| crystal | symmetry | system | theory | ΔEf [eV] |
|---|---|---|---|---|
| monoclinic Ni₃Te₄ | C2/m | neutral Te vacancy, Te-rich | ML-r²SCAN | 1.36 |